MnBe2O4 [R-3m] (at 300 K) was studied in ML-r2SCAN+rVV10, where its isotopically pure lattice thermal conductivity equals 82 W/m-K. a tetragonal Ca4P2O(001)/tetragonal SrWO4(001) junction was studied in ML-r2SCAN+rVV10 with HSE06 band edges, where its valence band lineup (film measured from the substrate) equals 4.29 eV. Within ML-r2SCAN meta-GGA, Ni4Pb3Sn [Pmmn] is found to have an E_form of -0.01 eV atom⁻¹. Within ML-HSE06 + SOC, the InGaAs (87.5% In)/GaAs heterojunction (substrate: GaAs0.75P0.25(001)) (remark: this method failed a lab check) is found to have a valence band lineup (first layer measured from the second layer) of 0.33 eV. Zr incorporated on the Tm sublattice in LaTmO3 [Pnma, No. 62] (optimal growth conditions for forming the defect) was studied in ML-r2SCAN with HSE06 band edges (remark: further charges may be stable), where its defect formation energy E^f for a mid-gap Fermi level equals -1.23 eV. Within ML-r2SCAN+rVV10, MnGa2Se3S [P1, No. 1] (remark: without LO-TO splitting) is found to have a highest optical phonon frequency at Γ of 324 cm⁻¹. BiAsO3 [P2_12_12, No. 18] was studied in ML-r2SCAN meta-GGA (remark: without LO-TO splitting), where its highest optical phonon frequency at Γ equals 757 cm⁻¹. non-crystalline Si0.66Y0.26Ca0.08O0.751N0.693 was studied in ML-r2SCAN+rVV10 (remark: a learned potential made the glass), where its mass density equals 3.55 g/cc.